Surrogate-model predictions (not simulated directly):

We ran ML-r2SCAN on Al3Au3Y (space group P21/m, #11) and found that its mean atomic volume is 18.7 A^3/atom. When Au6Ba4O15Sr2 (space group P1, #1) is calculated with ML-r2SCAN, the mean atomic volume is 16.2 A^3/atom. When As16Au3Pd5 (space group R-3, #148) is calculated with ML-r2SCAN+rVV10, the mean atomic volume is 18.5 A^3/atom. We ran ML-r2SCAN on Ca2CoO6Rh (space group P-1, #2) and found that its mean atomic volume is 11.1 A^3/atom.